Surrogate-model predictions for possibly hypothetical materials.

Calculations on Cs2S2O7 (P21/c, No. 14) with ML-r2SCAN (remark: without LO-TO splitting) yield a highest zone-center phonon frequency of 1297 cm⁻¹.